These calculated values have been blurred a little, so none is exact.

If approximate HSE06 is used for a nearest-neighbor Na_{Sn}–V_{O} pair in alpha-SnO (P4/nmm), the resulting pair binding energy (neutral defects, positive if bound) is 0.86 eV.
For a nearest-neighbor Mg_{Ga}–Sn_{Ga} pair in monoclinic Ga2O3, approximate HSE06 gives the pair binding energy (neutral defects, positive if bound) as 3.0 eV.
Method: approximate HSE06; property: pair binding energy (neutral defects, positive if bound); structure: a nearest-neighbor Cl_{O}–Mg_{Cu} pair in cuprite (Cu2O) (remark: Cl_O–Mg_Cu(0) can rearrange into a lower defect; Cl_O–Mg_Cu can rearrange into a lower defect); value: 1.63 eV.
Next is P on N's site next to interstitial Ga in wurtzite GaN (P63mc), where approximate HSE06 puts the pair binding energy (neutral defects, positive if bound) at about 0.69 eV.
The approximate HSE06 functional places the pair binding energy (neutral defects, positive if bound) for a nearest-neighbor Zn_{Ga}–H_{i} pair in GaSb-I at 0.67 eV.
Within approximate HSE06, the pair binding energy (neutral defects, positive if bound) for Al on Ti's site next to Mg on Ti's site in anatase TiO2 (I41/amd) (remark: the host may rearrange around Al_Ti–Mg_Ti(0)) comes to about 1.53 eV.
The approximate HSE06 data give the pair binding energy (neutral defects, positive if bound) for a nearest-neighbor C_{O}–Ga_{Hf} pair in ordered Hf0.5Zr0.5O2 (Pc, ordered alloy structure) as about 3.97 eV.
We report the approximate HSE06 pair binding energy (neutral defects, positive if bound) for a nearest-neighbor Si_{Ga}–Zr_{Ga} pair in beta-Ga2O3 (C2/m) as about 0.00 eV.
The table lists the approximate HSE06 pair binding energy (neutral defects, positive if bound) for Sc on Hf's site next to Y on Zr's site in HfZrO4 (Pc, an ordered alloy) as about 0.61 eV.
Based on approximate HSE06, the pair binding energy (neutral defects, positive if bound) for a nearest-neighbor F_{N}–O_{N} pair in wurtzite GaN is estimated at 0.3 eV.
For S on O's site next to a vacancy of Ga in β-Ga2O3 (C2/m) (remark: S_O–v_Ga can rearrange into a lower defect; v_Ga can rearrange into a lower defect), we find the approximate HSE06 pair binding energy (neutral defects, positive if bound) to be 4.32 eV.
With the approximate HSE06 functional, the pair binding energy (neutral defects, positive if bound) for Si on As's site next to Zn on Ga's site in zinc-blende GaAs (F-43m) works out to 0.30 eV.
The pair binding energy (neutral defects, positive if bound) obtained with approximate HSE06 for Ca on Ga's site next to Ti on Ga's site in β-Ga2O3 (C2/m) is 3.90 eV.
According to approximate HSE06, the pair binding energy (neutral defects, positive if bound) for a nearest-neighbor C_{Si}–F_{i} pair in zinc-blende Si0.5Ge0.5 (ordered alloy structure) (remark: the host may rearrange around C_Si–F_i(0); C_Si(0) can rearrange into a lower defect; F_i can rearrange into a lower defect) equals about 0.1 eV.
